A fitted model's guesses for real and hypothetical materials (not simulated directly).

AgNiSbTe3 (P212121), Sb vacancy, in the growth that favours it most
functional: ML-r2SCAN with HSE06 band edges
remark: further charges may be stable
formation energy with Fermi level at valence band top (charge -1): 1.66 eV

ordered In0.5Al0.5As (C222), H_i defect, in the growth that favours it most
functional: ML-r2SCAN+rVV10 with HSE06 band edges
remark: further charges may be stable
formation energy with Fermi level at valence band top (charge -1): 2.82 eV

GeIrSe (P21), Sb_Se defect, in the growth that favours it most
functional: ML-r2SCAN with HSE06 band edges
remark: further charges may be stable
formation energy with Fermi level at valence band top (charge -1): 1.45 eV

BiSbO4 (I41/a), O_i defect, in the growth that favours it most
functional: ML-r2SCAN with HSE06 band edges
remark: further charges may be stable
formation energy with Fermi level at valence band top (charge -1): 5.20 eV

InScP2 (I-42d), P vacancy, in the growth that favours it most
functional: ML-r2SCAN with HSE06 band edges
remark: further charges may be stable
formation energy with Fermi level at valence band top (charge -1): 3.87 eV

Zn3TeSe2 (Cc), C_Se defect, in the growth that favours it most
functional: ML-r2SCAN+rVV10 with HSE06 band edges
remark: further charges may be stable
formation energy with Fermi level at valence band top (charge -1): 4.06 eV

BaNa5In3S4O4 (P-1), In_Ba defect, in the growth that favours it most
functional: ML-r2SCAN+rVV10 with HSE06 band edges
remark: further charges may be stable
formation energy with Fermi level at valence band top (charge -1): 3.49 eV

CsSr4YAs4 (Cm), C_As defect, in the growth that favours it most
functional: ML-r2SCAN+rVV10 with HSE06 band edges
remark: further charges may be stable
formation energy with Fermi level at valence band top (charge -1): 3.77 eV

PbS3 (P21/m), S_Pb defect, in the growth that favours it most
functional: ML-r2SCAN+rVV10 with HSE06 band edges
remark: further charges may be stable
formation energy with Fermi level at valence band top (charge -1): 1.40 eV

Mg2HgZnS4 (Pmn21), La_Hg defect, in the growth that favours it most
functional: ML-r2SCAN+rVV10 with HSE06 band edges
remark: further charges may be stable
formation energy with Fermi level at valence band top (charge -1): 5.09 eV

Cu2HgSiTe4 (Pmn21), Ag_Hg defect, in the growth that favours it most
functional: ML-r2SCAN with HSE06 band edges
remark: further charges may be stable
formation energy with Fermi level at valence band top (charge -1): 0.44 eV

Bi2S6O21 (P-1), O_i defect, in the growth that favours it most
functional: ML-r2SCAN with HSE06 band edges
remark: further charges may be stable
formation energy with Fermi level at valence band top (charge -1): 5.36 eV

Bi4Ag4S9 (Pnma), C on S's site, in the growth that favours it most
functional: ML-r2SCAN with HSE06 band edges
remark: further charges may be stable
formation energy with Fermi level at valence band top (charge -1): 4.76 eV

MgLa2C2 (P-3m1), Vac_La defect, in the growth that favours it most
functional: ML-r2SCAN with HSE06 band edges
remark: further charges may be stable
formation energy with Fermi level at valence band top (charge -1): 4.27 eV

Ca2BiInSe5 (Cmc21), Sn_Bi defect, in the growth that favours it most
functional: ML-r2SCAN+rVV10 with HSE06 band edges
remark: further charges may be stable
formation energy with Fermi level at valence band top (charge -1): 1.28 eV

CaMgBe4P4 (P2/m), P_i defect, in the growth that favours it most
functional: ML-r2SCAN+rVV10 with HSE06 band edges
remark: further charges may be stable
formation energy with Fermi level at valence band top (charge -1): 3.78 eV

CoAsS (Pmn21), P_S defect, in the growth that favours it most
functional: ML-r2SCAN with HSE06 band edges
remark: further charges may be stable
formation energy with Fermi level at valence band top (charge -1): 0.55 eV

CuSbS2 (Pnma), S_i defect, in the growth that favours it most
functional: ML-r2SCAN+rVV10 with HSE06 band edges
remark: further charges may be stable
formation energy with Fermi level at valence band top (charge -1): 3.69 eV

BaSn2O3 (C2/c), H_i defect, in the growth that favours it most
functional: ML-r2SCAN with HSE06 band edges
remark: further charges may be stable
formation energy with Fermi level at valence band top (charge -1): 2.73 eV

Y3Zr2Ag3SnS11 (Cc), S_i defect, in the growth that favours it most
functional: ML-r2SCAN+rVV10 with HSE06 band edges
remark: further charges may be stable
formation energy with Fermi level at valence band top (charge -1): 2.23 eV

chalcopyrite CdSiSb2, O_Sb defect, in the growth that favours it most
functional: ML-r2SCAN+rVV10 with HSE06 band edges
remark: further charges may be stable
formation energy with Fermi level at valence band top (charge -1): 3.04 eV

AgGa2PSe2 (I-4m2), Vac_Se defect, in the growth that favours it most
functional: ML-r2SCAN+rVV10 with HSE06 band edges
remark: further charges may be stable
formation energy with Fermi level at valence band top (charge -1): 2.45 eV

MgCd4Te5 (I-4m2), Cr on Mg's site, in the growth that favours it most
functional: ML-r2SCAN+rVV10 with HSE06 band edges
remark: further charges may be stable
formation energy with Fermi level at valence band top (charge -1): 2.28 eV

ZnS (R3m), Tb_Zn defect, in the growth that favours it most
functional: ML-r2SCAN with HSE06 band edges
remark: further charges may be stable
formation energy with Fermi level at valence band top (charge -1): 6.22 eV